Surrogate-model predictions for known or invented materials.

When CaSr2Y6O12 in P-6 (at 300 K) is calculated with ML-r2SCAN, the heat capacity at constant volume (Cv) is 2.4 MJ/(m³ K).